Estimates for ideal, clean interfaces

{"compound": "BaNiF6(10-10)/SiO2(001) (P41212) stack", "method": "estimated r2SCAN+rVV10", "W_sep [J/m^2]": 1.23}
{"compound": "BiInO3(010)/Mg2Sn(110) stack", "method": "estimated r2SCAN+rVV10", "W_sep [J/m^2]": 1.85}
{"compound": "cubic TaN(100)/Pd3B(001) stack", "method": "estimated r2SCAN+rVV10", "W_sep [J/m^2]": 2.8}
{"compound": "NiS(02-21)/Ti5Se4(110) stack", "method": "estimated r2SCAN+rVV10", "W_sep [J/m^2]": 1.33}
{"compound": "Y(0001) in contact with AlF3(11−20) (rhombohedral trifluoride type)", "method": "estimated r2SCAN+rVV10", "remark": "this method failed a lab check: a work of adhesion's change between two substrates", "W_sep [J/m^2]": 1.09}
{"compound": "PdTe2(0001)/Ag2F(01-11) stack", "method": "estimated r2SCAN+rVV10", "W_sep [J/m^2]": 0.99}
{"compound": "ErAs(100)/AlP(100) stack", "method": "estimated r2SCAN+rVV10", "remark": "this method failed a lab check: work of separation", "W_sep [J/m^2]": 1.34}
{"compound": "P4/mmm MnGa(001) on F-43m SiGe(110)", "method": "estimated r2SCAN+rVV10", "remark": "this method failed a lab check: work of separation", "W_sep [J/m^2]": 2.95}
{"compound": "NbRu(101)/TiO2(100) (P42/mnm) stack", "method": "estimated r2SCAN+rVV10", "remark": "this method failed a lab check: work of separation", "W_sep [J/m^2]": 2.78}
{"compound": "RbDyO2(0001)/trigonal La2O3(0001) stack", "method": "estimated r2SCAN+rVV10", "W_sep [J/m^2]": 0.23}
{"compound": "P63/mmc Lu(10-11) on P63/mmc K3Sb(0001)", "method": "estimated r2SCAN+rVV10", "remark": "this method failed a lab check: work of separation", "W_sep [J/m^2]": 0.66}
{"compound": "R-3m RbTbSe2(10-14) on F-43m ZnTe(110)", "method": "estimated r2SCAN+rVV10", "W_sep [J/m^2]": 0.39}
{"compound": "Rh(111)/Nb4AlC3(0001) stack", "method": "estimated r2SCAN+rVV10", "W_sep [J/m^2]": 5.77}
{"compound": "Ir(001) in contact with TiO2(001) (anatase structure)", "method": "estimated r2SCAN+rVV10", "remark": "this method failed a lab check: a work of adhesion's change between two substrates", "W_sep [J/m^2]": 1.77}
{"compound": "P-62m TaN(11-20) on P42/ncm AuBr(001)", "method": "estimated r2SCAN+rVV10", "remark": "this method failed a lab check: work of separation", "W_sep [J/m^2]": 0.29}
{"compound": "BaAgSb(10-10)/Ac2O3(01-11) stack", "method": "estimated r2SCAN+rVV10", "W_sep [J/m^2]": 0.38}
{"compound": "Pd3Sn(100)/ZrW2(100) stack", "method": "estimated r2SCAN+rVV10", "W_sep [J/m^2]": 5.12}
{"compound": "LaTe(100)/Ta5B6(010) stack", "method": "estimated r2SCAN+rVV10", "W_sep [J/m^2]": 2.43}
{"compound": "Ti3Al(0001)/CuTe(001) stack", "method": "estimated r2SCAN+rVV10", "W_sep [J/m^2]": 1.84}
{"compound": "I4/mcm W2B(001) on P42/mnm RuO2(101)", "method": "estimated r2SCAN+rVV10", "W_sep [J/m^2]": 5.08}
{"compound": "Ni2Ge(001)/Cu(100) stack", "method": "estimated r2SCAN+rVV10", "W_sep [J/m^2]": 3.7}
{"compound": "Bi2Ir2O7(100)/Ni3Si(100) stack", "method": "estimated r2SCAN+rVV10", "W_sep [J/m^2]": 2.06}
{"compound": "Al3Sc(111) in contact with BaF2(110) (fluorite type)", "method": "estimated r2SCAN+rVV10", "remark": "this method failed a lab check: a work of adhesion's change between two substrates", "W_sep [J/m^2]": 0.57}
{"compound": "Mo3Ge(100)/BiOCl(001) stack", "method": "estimated r2SCAN+rVV10", "remark": "this method failed a lab check: work of separation", "W_sep [J/m^2]": 0.82}
{"compound": "Pm-3m ScRh3(100) on Pna21 BiInO3(100)", "method": "estimated r2SCAN+rVV10", "remark": "this method failed a lab check: work of separation", "W_sep [J/m^2]": 2.44}
{"compound": "VB(010)/MgGeP2(101) stack", "method": "estimated r2SCAN+rVV10", "remark": "this method failed a lab check: work of separation", "W_sep [J/m^2]": 2.93}
{"compound": "NbPd3(101)/LiI(111) stack", "method": "estimated r2SCAN+rVV10", "remark": "this method failed a lab check: work of separation", "W_sep [J/m^2]": 1.04}
{"compound": "NiAl(110) in contact with Si-terminated W5Si3(110) (W5Si3 type)", "method": "estimated r2SCAN+rVV10", "remark": "this method has passed no lab check, and failed one on pairs that react", "W_sep [J/m^2]": 2.83}
{"compound": "SrRuO3(100)/Hf(10-11) stack", "method": "estimated r2SCAN+rVV10", "W_sep [J/m^2]": 4.48}
{"compound": "Ta3B2(110)/tetragonal HfO2(100) stack", "method": "estimated r2SCAN+rVV10", "remark": "this method failed a lab check: work of separation", "W_sep [J/m^2]": 2.41}
{"compound": "Pt(111)/FeSe2(001) stack", "method": "estimated r2SCAN+rVV10", "remark": "this method failed a lab check: work of separation", "W_sep [J/m^2]": 2.7}
{"compound": "K3OI(110)/YNiBi(110) stack", "method": "estimated r2SCAN+rVV10", "W_sep [J/m^2]": 0.27}